Surrogate-model predictions

| formula | symmetry | system | theory | result |
|---|---|---|---|---|
| 4H-silicon carbide | - | bromine replacing carbon next to tin replacing silicon | ML-estimated HSE | pairing energy (neutral defects, positive if bound) 0.14 eV |
| gallium arsenide | - | arsenic-on-gallium antisite next to cobalt at an interstitial site | ML-predicted HSE | pairing energy (As_Ga[1+] + Co_i[1+] ⇌ (As_Ga–Co_i)[2+], positive if bound) -0.25 eV |
| α-quartz SiO2 | P3221 | Na on Si's site next to interstitial O | ML-HSE | pairing energy (Na_Si[2−] + O_i[0] ⇌ (Na_Si–O_i)[2−], positive if bound) 2.19 eV |
| wurtzite beryllium oxide | - | interstitial gold (Au_i) diffusion, q=0 | ML-predicted r²SCAN | migration barrier 0.75 eV |